Estimates for ideal, clean interfaces

## rhombohedral As (0001)/triclinic Te3SeO8 (001)
surrogate r²SCAN+rVV10 results
remark: this method failed a lab check: work of separation
W_sep: 0.2 J/m2

## tetragonal MnIr (112)/tetragonal SnO (001)
surrogate r²SCAN+rVV10 results
remark: this method failed a lab check: work of separation
W_sep: 1.5 J/m2

## tetragonal PbTiO3 (100)/cubic MgAl2O4 (100)
surrogate r²SCAN+rVV10 results
W_sep: 2.2 J/m2

## orthorhombic ScSi (010)/cubic K2SiF6 (110)
surrogate r²SCAN+rVV10 results
remark: this method failed a lab check: work of separation
W_sep: 0.4 J/m2

## hexagonal CaIn2P2 (0001)/pyrite-type PtAs2 (110)
surrogate r²SCAN+rVV10 results
W_sep: 1.7 J/m2

## orthorhombic Mo2C (111)/MAX-phase Ti2AlN (0001)
surrogate r²SCAN+rVV10 results
W_sep: 4.7 J/m2

## Ir (001)/SnO2 (100) interface
surrogate r²SCAN+rVV10 results
remark: this method failed a lab check: a work of adhesion's change between two substrates
W_sep: 2.4 J/m2

## rhombohedral PdCoO2 (01-15)/tetragonal NbPd3 (112)
surrogate r²SCAN+rVV10 results
W_sep: 3.2 J/m2

## Fm-3m ScSe(100) on I-42m Cu2HgSiTe4(001)
surrogate r²SCAN+rVV10 results
remark: this method failed a lab check: work of separation
W_sep: 0.5 J/m2

## fcc Pb (111)/monoclinic TiO (20-1)
surrogate r²SCAN+rVV10 results
W_sep: 1.4 J/m2

## hexagonal Ru (10-11)/hexagonal SrPd5 (0001)
surrogate r²SCAN+rVV10 results
W_sep: 4.3 J/m2

## Pm-3m SrMg(100) on R-3m B6P(10-11)
surrogate r²SCAN+rVV10 results
remark: this method failed a lab check: work of separation
W_sep: 2.9 J/m2

## Fd-3m Si(111) on F-43m InSb(110)
surrogate r²SCAN+rVV10 results
W_sep: 1.7 J/m2

## P6/mmm NbAu2(11-20) on I4/mmm Ba2ZnN2(101)
surrogate r²SCAN+rVV10 results
remark: this method failed a lab check: work of separation
W_sep: 0.9 J/m2

## L12 CuAu3 (110)/tetragonal TaP (001)
surrogate r²SCAN+rVV10 results
W_sep: 3.8 J/m2

## tetragonal MnPd (110)/orthorhombic Y3Ge4 (001)
surrogate r²SCAN+rVV10 results
W_sep: 2.6 J/m2